Properties predicted by machine learning:

formula, space group, functional, absorption of a small sphere in water (700 to 1350 nm) [μm²/μm³]
Sb2Co3Pt, P63/mmc, ML-r²SCAN, 4.38